Crystal  Space group  Functional  B/G ratio
Ni4Zn  I4/m  ML-r2SCAN meta-GGA  2.34
ScGeGaSn  Pmmm  ML-r2SCAN meta-GGA  3.29